rhombohedral NiPb4O6 in R-3c, No. 167 / ML-HSE06 hybrid DFT / predicted band gap: 1.89 eV
52Al2O3·42.5GeO2·5.5Ta2O5 glass / ML-r2SCAN meta-GGA (remark: a learned potential made the glass) / formation energy per atom (ΔEf): -2.81 eV/atom
monoclinic Cr2In in C2/m, No. 12 / ML-r2SCAN meta-GGA / bulk modulus B: 80 GPa
ML ZrS2/Y(10-10) interface / ML-r²SCAN+rVV10 / rigid work of separation: 3.11 J m-2
Ba6Cd9Te10Se5O50 in R-3, at 300 K / ML-r2SCAN meta-GGA / lattice thermal conductivity without isotope scattering: 0.98 W/(m·K)
WB in contact with AlGaAs2(001) / ML-r2SCAN meta-GGA / interfacial energy: 2.03 J m-2
orthorhombic Sn2Ag3Sr2 in Imm2, No. 44 / ML-r2SCAN meta-GGA / bulk modulus B: 49.1 GPa
tetragonal Pd5In12Al3Y3Ca15 in P4/mmm, No. 123 / ML-r2SCAN meta-GGA / ħω_p: 3.18 eV
91.9GeO2·8.1Y2O3 glass / an ML model of a learned potential / volumetric mass density: 3.62 g cm⁻³
monoclinic VLiO3 in P21/c, No. 14 / ML-r2SCAN meta-GGA / ε∞ (r2SCAN): 3.56
K(110) on ZrO2(001) (tetragonal zirconia structure) / ML-r²SCAN+rVV10 with HSE06 band edges / Schottky barrier height for electrons: 0.46 eV
rhombohedral W4BiHgAlS11 in R3c, No. 161, interstitial S diffusion, path: the easiest / ML-HSE06 on a learned potential's paths / migration energy: 0.53 eV
amorphous Sb45Zr31B24 oxide / ML-r2SCAN meta-GGA (remark: a learned potential made the glass) / static relative permittivity: 14.4
83WO3·17HfO2 glass / ML-r2SCAN meta-GGA (remark: a learned potential made the glass) / static relative permittivity: 11.0
monoclinic PbGeO3 in P21/m, No. 11, missing O atom, in the growth that favours it most / ML-r²SCAN with HSE06 band edges (remark: further charges may be stable) / ΔHf (EF = E_VBM + Eg/2): 0.72 eV
monoclinic CuBa2TeO6 in C2/m, No. 12 / ML-r2SCAN meta-GGA / predicted band gap: 1.19 eV
SrSnO3–BaZrO3 heterointerface grown on KTaO3(001) / an ML model of a dielectric-dependent hybrid + SOC (remark: this method failed a lab check) / barrier height for holes going from SrSnO3 to BaZrO3: -0.37 eV
rhombohedral BaSe in R3m, No. 160, Ba vacancy migration, ion charge: 2, path: the easiest / ML-r²SCAN+rVV10 on a learned potential's paths / migration energy: 1.51 eV
monoclinic TiK2Br4Cl2 in C2/m, No. 12, missing Cl atom / ML-r²SCAN+rVV10 with HSE06 band edges (remark: further charges may be stable) / charge-state transition level (0/+1) referenced to the VBM: 1.86 eV
monoclinic In3NiF12 in C2/c, No. 15 / ML-r²SCAN+U / shear modulus of elasticity: 32.7 GPa
rhombohedral InNaO2 in R-3m, No. 166, substitutional Sn impurity at the In site / ML-r²SCAN with HSE06 band edges (remark: further charges may be stable) / charge-state transition level (0/+1) referenced to the VBM: 3.49 eV
amorphous Ge28In22Se50 / ML-r²SCAN with HSE06's shift (remark: a learned potential made the glass; this method failed a lab check) / predicted Tauc optical gap: 0.69 eV
monoclinic Rb5Br2F3 in C2/m, No. 12 / ML-r²SCAN+rVV10 / hole mass: 5.9 m₀
orthorhombic BeTb2S4 (010) in Pnn2, No. 34 / ML-r2SCAN meta-GGA / specific surface energy: 0.67 J m-2